Surrogate-model predictions

When orthorhombic HfGe₂(010) deposited on tetragonal ZrO₂(001) is calculated with surrogate r²SCAN+rVV10 (remark: this method failed a lab check: work of separation), the W_sep is 2.1 J/m².
When tetragonal CaMoO₄(001) deposited on hexagonal Li₃As(0001) is calculated with surrogate r²SCAN+rVV10, the W_sep is 0.6 J/m².
When cubic SmRh(110) deposited on tetragonal NbAs(101) is calculated with surrogate r²SCAN+rVV10, the W_sep is 2.8 J/m².
We ran surrogate r²SCAN+rVV10 on La(001) on a Ti-terminated aluminium diboride-structured TiB₂(0001) substrate (remark: this method has passed no lab check, and failed one on pairs that react) and found that its W_sep is 2.6 J/m².
When hexagonal CoSn(0001) deposited on cubic PbSe(100) is calculated with surrogate r²SCAN+rVV10 (remark: this method failed a lab check: work of separation), the W_sep is 1.7 J/m².
When orthorhombic Pd₃Te₂(021) deposited on tetragonal YB₄(100) is calculated with surrogate r²SCAN+rVV10, the W_sep is 2.6 J/m².
When orthorhombic AlGaN₂(010) [wurtzite (10-10)] deposited on tetragonal ThSiO₄(110) is calculated with surrogate r²SCAN+rVV10, the W_sep is 1.2 J/m².
We ran surrogate r²SCAN+rVV10 on hexagonal Cr₂AlC(0001) deposited on orthorhombic Co₂Si(101) and found that its W_sep is 5.4 J/m².
We ran surrogate r²SCAN+rVV10 on cubic AlP(100) deposited on orthorhombic Ca₂GeO₄(010) and found that its W_sep is 1.8 J/m².
We ran surrogate r²SCAN+rVV10 on P63/mmc Be(10-10) on P21/m ZrS3(001) (remark: this method failed a lab check: work of separation) and found that its W_sep is 1.3 J/m².
We ran surrogate r²SCAN+rVV10 on cubic Pd(100) deposited on monoclinic GdNbO₄(010) (remark: this method failed a lab check: work of separation) and found that its W_sep is 1 J/m².
When tetragonal Ti₄O₅(001) deposited on rhombohedral Ni₃S₂(101̄1) is calculated with surrogate r²SCAN+rVV10, the W_sep is 2.2 J/m².
When orthorhombic Sr₂Ge(001) deposited on hexagonal SrCuAs(112̄0) is calculated with surrogate r²SCAN+rVV10, the W_sep is 1 J/m².
We ran surrogate r²SCAN+rVV10 on cubic YAg(110) deposited on cubic Co(110) and found that its W_sep is 3.6 J/m².
When monoclinic LiTa₃O₈(110) deposited on cubic Sr₃BiN(110) is calculated with surrogate r²SCAN+rVV10, the W_sep is 1.2 J/m².
We ran surrogate r²SCAN+rVV10 on orthorhombic Pd₇Se₄(110) deposited on orthorhombic Ru₅Si₃(010) and found that its W_sep is 3.1 J/m².
We ran surrogate r²SCAN+rVV10 on orthorhombic WP₂(010) deposited on tetragonal CuAu(110) and found that its W_sep is 2 J/m².
We ran surrogate r²SCAN+rVV10 on W(111) [Im3̄m] deposited on cubic ZnSe(110) (remark: this method failed a lab check: work of separation) and found that its W_sep is 2.1 J/m².
We ran surrogate r²SCAN+rVV10 on tetragonal Cu₂ZnSnSe₄(100) deposited on tetragonal BiOI(001) and found that its W_sep is 0.2 J/m².
When cubic VFeSb(100) deposited on cubic NaBr(100) is calculated with surrogate r²SCAN+rVV10, the W_sep is 0.8 J/m².
When hexagonal Re(0001) deposited on cubic Ti₃AlN(110) is calculated with surrogate r²SCAN+rVV10, the W_sep is 4.7 J/m².
We ran surrogate r²SCAN+rVV10 on hexagonal ZnO(112̄0) deposited on tetragonal SrWO₄(001) and found that its W_sep is 1.3 J/m².
When cubic PtSn₂(111) deposited on cubic ZnSe(111)B is calculated with surrogate r²SCAN+rVV10 (remark: this method failed a lab check: work of separation), the W_sep is 0.9 J/m².
When tetragonal Si₃Ge(110) [diamond structure (100)] deposited on tetragonal CaGeN₂(001) is calculated with surrogate r²SCAN+rVV10, the W_sep is 2.7 J/m².
We ran surrogate r²SCAN+rVV10 on cubic ThRh₃(100) deposited on tetragonal CaHCl(001) (remark: this method failed a lab check: work of separation) and found that its W_sep is 0.6 J/m².
We ran surrogate r²SCAN+rVV10 on Ce(001) on a N-terminated ε-Fe2N-structured Ta₂N(112̄1) substrate (remark: this method has passed no lab check, and failed one on pairs that react) and found that its W_sep is 2.9 J/m².
When cubic HoRh(111) deposited on cubic NdS(100) is calculated with surrogate r²SCAN+rVV10, the W_sep is 2 J/m².
We ran surrogate r²SCAN+rVV10 on Cu(001) on a rock salt-structured HfN(110) substrate (remark: this method has passed no lab check, and failed one on pairs that react) and found that its W_sep is 3 J/m².
We ran surrogate r²SCAN+rVV10 on orthorhombic HfSi(110) deposited on cubic Cu(110) and found that its W_sep is 3.2 J/m².
When cubic YbHg(111) deposited on rhombohedral Ti₂O₃(112̄0) is calculated with surrogate r²SCAN+rVV10, the W_sep is 1.5 J/m².
When monoclinic LuNbO₄(010) deposited on cubic ZnS(110) is calculated with surrogate r²SCAN+rVV10, the W_sep is 0.5 J/m².
We ran surrogate r²SCAN+rVV10 on tetragonal Cr₅B₃(001) deposited on cubic NbRh₃(110) and found that its W_sep is 5.2 J/m².